Machine-learning estimates, not calculations

## AgInO₂(011̄2)/YPtSb(100)
ML-estimated r2SCAN+rVV10 results
work of separation: 1.62 J/m^2